Q: What does ML-r²SCAN shifted to the HSE06 gap give for Hf2Pr2O7 [No. 227]?
A: The E_onset (direct absorption, α = 10/μm) is 6.5 eV.

Q: What does ML-r²SCAN+rVV10 shifted to the HSE06 gap give for Cs4Na2BiSb [P-6m2]?
A: The E_onset (direct absorption, α = 10/μm) is 1.7 eV.

Task: estimate the ML-r²SCAN+rVV10 shifted to the HSE06 gap result for NiCsAsSe4 [No. 140].
Answer: E_onset (direct absorption, α = 10/μm) 2.7 eV

Q: What does ML-r²SCAN+U shifted to the HSE06 gap give for ZnCdLi2F6 [No. 146]?
A: The E_onset (direct absorption, α = 10/μm) is 7.8 eV.

Q: What does ML-r²SCAN+rVV10 shifted to the HSE06 gap give for Cu2TiKFrTe4 [No. 1]?
A: The E_onset (direct absorption, α = 10/μm) is 2.2 eV.

Task: estimate the ML-r²SCAN+rVV10 shifted to the HSE06 gap result for C12H25Cl3CsB4 [R3].
Answer: E_onset (direct absorption, α = 10/μm) 6.7 eV

Q: What does ML-r²SCAN shifted to the HSE06 gap give for SnTi3Y4O14 [No. 166]?
A: The E_onset (direct absorption, α = 10/μm) is 5.1 eV.

Task: estimate the ML-r²SCAN+U shifted to the HSE06 gap result for MnGaMoO6 [P42nm].
Answer: E_onset (direct absorption, α = 10/μm) 2.2 eV